Crystal & Space group & Theory & Remark & Estimated volumetric deformation potential of the energy gap [eV] \\
\hline
Na2Sn2GeO5 & P-1 & ML-DFT (r2SCAN) & - & 2.8 \\
LaNiOsO6 & P312, No. 149 & ML-r2SCAN+U & - & 0.6 \\
Zn16Si8O31S & P1 & ML-DFT (r2SCAN) & - & -3.2 \\
PrMgIn4Cl11 & C222 & ML-r2SCAN+rVV10 & 4f levels left out & 3.7 \\
ordered Hg0.5Cd0.5P2 & Pc, No. 7 & ML-r2SCAN+rVV10 & - & -2.7 \\
LiBiSe2 & C2/c & ML-r2SCAN+rVV10 & - & 4.0 \\
CuHgSCl & Pmma & ML-r2SCAN+rVV10 & - & -2.8 \\
SrMgSnN2 & I4mm, No. 107 & ML-DFT (r2SCAN) & - & -0.7 \\
KTbO2 & R-3m, No. 166 & ML-DFT (r2SCAN) & 4f levels left out & -0.3 \\
RbAsO2 & Pbcm & ML-DFT (r2SCAN) & - & 0.6 \\
SrPdSe & Cmcm & ML-r2SCAN+rVV10 & - & 0.3 \\
NdSmRuO5 & I41/acd, No. 142 & ML-DFT (r2SCAN) & 4f levels left out & 0.7 \\
Mg3TiSi2O10 & P-42m, No. 111 & ML-r2SCAN+U & - & -1.3 \\
Ag2Ni2TeO6 & C2/m, No. 12 & ML-r2SCAN+U & - & -1.5 \\
GaScTeO6 & P42nm, No. 102 & ML-r2SCAN+U & - & -8.9 \\
Mg2Al2C2S & R-3m & ML-r2SCAN+rVV10 & - & -0.5 \\
Sn3W(AsO4)6 & R3, No. 146 & ML-DFT (r2SCAN) & - & -1.1 \\
RbCu2Cl3 & Cmcm & ML-r2SCAN+rVV10 & - & -0.9 \\
Cs4CdBi2Cl12 & R-3m, No. 166 & ML-r2SCAN+rVV10 & - & 1.3 \\
Ba4Ga2Se2S5 & P-1, No. 2 & ML-r2SCAN+rVV10 & - & 1.2 \\
La2CuAlO6 & R-3, No. 148 & ML-r2SCAN+U & - & -1.4 \\
PdSeS & P3m1 & ML-r2SCAN+rVV10 & - & 5.5 \\
Ba2ZrSe4 & P2/c, No. 13 & ML-r2SCAN+rVV10 & - & 2.6 \\
Sc2GaN3 & P-3m1, No. 164 & ML-DFT (r2SCAN) & - & 0.3 \\